Note: every value here is a machine-learned estimate of the named method's result; none was calculated or measured. Some random noise has been added.

The binding energy (positive if they attract) (between neutral defects) for a Na–Li defect pair (Na_Ga–Liᵢ) in beta-Ga₂O₃ (C2/m), according to surrogate HSE06, is about 4.4 eV.
The value we adopt for the surrogate HSE06 binding energy (positive if they attract) (between neutral defects) of a S_F-Pt_i pair in fluorite calcium fluoride is about 6.9 eV.
The surrogate HSE06 data give the binding energy for neutral defects (> 0 is attractive) for the hafnium–vacancy complex (Hf(Cd)–V(Te)) in CdTe as about 0.2 eV.
Turning to Si on S's site next to interstitial Zr in 2H-MoS2 (P63/mmc), the surrogate HSE06 pair binding energy (energy released on pairing) for neutral defects amounts to 2.22 eV.
Our surrogate HSE06 estimate of the Eb (isolated defects minus complex) for neutral pair from neutral constituents for O at an interstitial site next to vanadium at an interstitial site in 2H-WSe2 (P63/mmc) is about 2.57 eV.
In the case of scandium replacing aluminum next to arsenic replacing aluminum in theta-aluminum oxide, the pair binding energy for neutral pair from neutral constituents (isolated defects minus complex) from surrogate HSE06 is about 0.9 eV.
Using surrogate HSE06, we find that the complex binding energy (neutral defects, isolated defects minus complex) for the complex formed by tungsten at an interstitial site and a sodium-on-calcium substitution in cubic CaF2 is about 8.1 eV.
For reference, the surrogate HSE06 complex binding energy for neutral pair from neutral constituents (positive if bound) for the chlorine-ruthenium pair (Cl_P–Ru_i) in zinc-blende indium(III) phosphide (F-43m, cubic) is 0.98 eV.
For the binding energy (positive if they attract) (between neutral defects) for the zinc-barium pair (Zn_Zr–Ba_Zr) in ordered Hf0.5Zr0.5O2 (Pc, #7, ordered alloy phase), the surrogate HSE06 value is about 1.2 eV.
